Within ML-r2SCAN meta-GGA, the crystalline HfNiZn2–a-HfSiO4 interface (remark: a learned potential made the glass; this method failed a lab check) is found to have an effective gate work function φm,eff of 4.04 eV.

AlIn on amorphous Al2O3 was studied in ML-r2SCAN meta-GGA (remark: a learned potential made the glass; this method failed a lab check), where its effective gate work function φm,eff equals 3.78 eV.

the Pb3Ti–a-HfO2 interface was studied in ML-r2SCAN meta-GGA (remark: a learned potential made the glass; this method failed a lab check), where its effective gate work function φm,eff equals 3.83 eV.

the Nb3Co–a-SiO2 interface was studied in ML-r2SCAN meta-GGA (remark: a learned potential made the glass; this method failed a lab check), where its effective gate work function φm,eff equals 3.93 eV.

Within ML-r2SCAN meta-GGA, the TaZr–a-ZrO2 interface, with 2 interfacial O atoms per nm² (remark: a learned potential made the glass; this method failed a lab check) is found to have an effective gate work function φm,eff of 3.70 eV.

Within ML-r2SCAN meta-GGA, the Nb3Mo–a-SiO2 interface (remark: a learned potential made the glass; this method failed a lab check) is found to have an effective gate work function φm,eff of 3.95 eV.

Within ML-r2SCAN meta-GGA, the crystalline Mo3TiC4–a-ZrO2 interface, with 7 interfacial O atoms per nm² (remark: a learned potential made the glass; this method failed a lab check) is found to have an effective gate work function φm,eff of 4.28 eV.

the crystalline Ta3Pd–a-Al2O3 interface was studied in ML-r2SCAN meta-GGA (remark: a learned potential made the glass; this method failed a lab check), where its effective gate work function φm,eff equals 4.09 eV.

Zn3Ta on amorphous SiO2 was studied in ML-r2SCAN meta-GGA (remark: a learned potential made the glass; this method failed a lab check), where its effective gate work function φm,eff equals 4.04 eV.

the crystalline MoHfC2–a-ZrO2 interface, with 4.5 interfacial O atoms per nm² was studied in ML-r2SCAN meta-GGA (remark: a learned potential made the glass; this method failed a lab check), where its effective gate work function φm,eff equals 3.78 eV.

Within ML-r2SCAN meta-GGA, the PtTi–a-HfO2 interface (remark: a learned potential made the glass; this method failed a lab check) is found to have an effective gate work function φm,eff of 3.77 eV.

Within ML-r2SCAN meta-GGA, Ba3Au on amorphous ZrO2 (remark: a learned potential made the glass; this method failed a lab check) is found to have an effective gate work function φm,eff of 3.54 eV.

Within ML-r2SCAN meta-GGA, the crystalline ZnOs–a-HfO2 interface (remark: a learned potential made the glass; this method failed a lab check) is found to have an effective gate work function φm,eff of 4.37 eV.

Within ML-r2SCAN meta-GGA, Pt3Be on amorphous ZrO2 (remark: a learned potential made the glass; this method failed a lab check) is found to have an effective gate work function φm,eff of 4.91 eV.

the Mg3Pd–a-ZrO2 interface was studied in ML-r2SCAN meta-GGA (remark: a learned potential made the glass; this method failed a lab check), where its effective gate work function φm,eff equals 3.53 eV.

Within ML-r2SCAN meta-GGA, the Ga3Be–a-ZrO2 interface, with 2 interfacial O atoms per nm² (remark: a learned potential made the glass; this method failed a lab check) is found to have an effective gate work function φm,eff of 3.94 eV.

the NbZr–a-HfSiO4 interface was studied in ML-r2SCAN meta-GGA (remark: a learned potential made the glass; this method failed a lab check), where its effective gate work function φm,eff equals 3.97 eV.

Within ML-r2SCAN meta-GGA, AuZr on amorphous SiO2 (remark: a learned potential made the glass; this method failed a lab check) is found to have an effective gate work function φm,eff of 3.94 eV.

the crystalline Hf3MoN4–a-SiO2 interface was studied in ML-r2SCAN meta-GGA (remark: a learned potential made the glass; this method failed a lab check), where its effective gate work function φm,eff equals 4.76 eV.

crystalline Zr3Ni on amorphous ZrO2 with 7 O/nm² between them was studied in ML-r2SCAN meta-GGA (remark: a learned potential made the glass; this method failed a lab check), where its effective gate work function φm,eff equals 3.54 eV.

OsNi on amorphous ZrO2 was studied in ML-r2SCAN meta-GGA (remark: a learned potential made the glass; this method failed a lab check), where its effective gate work function φm,eff equals 4.47 eV.

the Y3Ru–a-HfSiO4 interface was studied in ML-r2SCAN meta-GGA (remark: a learned potential made the glass; this method failed a lab check), where its effective gate work function φm,eff equals 3.71 eV.

the Ta3Ni–a-ZrO2 interface was studied in ML-r2SCAN meta-GGA (remark: a learned potential made the glass; this method failed a lab check), where its effective gate work function φm,eff equals 3.96 eV.

the crystalline MoZrN2–a-HfO2 interface, with 7 interfacial O atoms per nm² was studied in ML-r2SCAN meta-GGA (remark: a learned potential made the glass; this method failed a lab check), where its effective gate work function φm,eff equals 4.84 eV.

Within ML-r2SCAN meta-GGA, the LaV–a-SiO2 interface (remark: a learned potential made the glass; this method failed a lab check) is found to have an effective gate work function φm,eff of 3.05 eV.

the BeSr–a-ZrO2 interface was studied in ML-r2SCAN meta-GGA (remark: a learned potential made the glass; this method failed a lab check), where its effective gate work function φm,eff equals 3.54 eV.

Within ML-r2SCAN meta-GGA, the crystalline MoW–a-HfO2 interface (remark: a learned potential made the glass; this method failed a lab check) is found to have an effective gate work function φm,eff of 3.95 eV.

the crystalline W3YN4–a-HfO2 interface, with 4.5 interfacial O atoms per nm² was studied in ML-r2SCAN meta-GGA (remark: a learned potential made the glass; this method failed a lab check), where its effective gate work function φm,eff equals 4.26 eV.

the Tl3Ir–a-SiO2 interface was studied in ML-r2SCAN meta-GGA (remark: a learned potential made the glass; this method failed a lab check), where its effective gate work function φm,eff equals 3.69 eV.

Within ML-r2SCAN meta-GGA, crystalline Nb3TiN4 on amorphous Al2O3 (remark: a learned potential made the glass; this method failed a lab check) is found to have an effective gate work function φm,eff of 3.77 eV.

SrTl on amorphous Al2O3 with 7 O/nm² between them was studied in ML-r2SCAN meta-GGA (remark: a learned potential made the glass; this method failed a lab check), where its effective gate work function φm,eff equals 3.86 eV.

Within ML-r2SCAN meta-GGA, the Ru3Ti–a-HfSiO4 interface (remark: a learned potential made the glass; this method failed a lab check) is found to have an effective gate work function φm,eff of 4.40 eV.